Crystal & Space group & System & Theory & Remark & Result \\
\hline
silver(111)/1L zirconium nitride chloride junction & - & - & ML-r2SCAN+rVV10 & - & Wad (unrelaxed) 0.42 J/m² \\
melt-quenched amorphous Ge₅₀S₅₀ & - & - & an ML model of a learned potential & - & specific mass 3.61 g/cm³ \\
Cd2SnSiP4 & I-4 & Si and Sn on each other's sites, charge: 0 & ML-DFT (r2SCAN) & - & formation energy of a pair of neighbouring anti-site defects 0.11 eV \\
melt-quenched amorphous Te₇₃Se₁₇Ge₁₀ & - & - & ML-r2SCAN with HSE06's shift & a learned potential made the glass; this method failed a lab check & predicted Tauc-plot optical bandgap 0.65 eV \\
Fd-3m Ca2Ta2O7(110) on Im-3m V(110) & - & - & ML-r2SCAN+rVV10 & this method failed a lab check & work of separation per unit area 1.95 J/m² \\
FeCo(110) grown on strontium dialuminate (001) & - & - & ML-r2SCAN+rVV10 & this method failed a lab check & work of separation per unit area 1.57 J/m² \\
melt-quenched amorphous Nb₂O₅-Y₂O₃ (molar ratio 76:24) & - & - & ML-r2SCAN+rVV10 & a learned potential made the glass & Young's modulus 79 GPa \\
CaCs₂P₂S₆ & P2₁/c, monoclinic & - & ML-r2SCAN and r2SCAN+rVV10 & - & static dielectric constant κ 6.9 \\
Ca3Se4 & C2/m & - & ML-r2SCAN+rVV10 & - & formation energy per atom -1.94 eV/atom \\
LiGe₂As₃ & Cc, monoclinic & - & ML-r2SCAN+rVV10 & - & formation energy per atom -0.19 eV/atom \\
melt-quenched amorphous Nb₅₆Te₂₅In₁₉ & - & - & ML-r2SCAN+rVV10 & a learned potential made the glass & Young's modulus 72 GPa \\
TaNaO₂ & R3m, rhombohedral & - & ML-DFT (r2SCAN) & - & bulk modulus B 164 GPa \\
Cd₅Zn₇O₁₂ & P3̄m1, trigonal & - & ML-DFT (r2SCAN) & - & high-frequency dielectric constant ε∞ (r2SCAN) 5.56 \\
Mn₂LaGeP & I4mm, tetragonal & - & ML-DFT (r2SCAN) & - & plasma frequency 1.68 eV \\
interface between platinum dibismuthide and SiGe(001) & - & - & ML-DFT (r2SCAN) & - & interfacial energy per unit area (γ_int) 0.57 J/m² \\
β-Al0.5In0.25Ga1.25O3/β-Al1.5Ga0.5O3 on β-Al0.25Ga1.75O3(001) & - & - & an ML model of a dielectric-dependent hybrid with spin–orbit coupling & this method failed a lab check & conduction-band edge of the second layer above that of the first layer 1.11 eV \\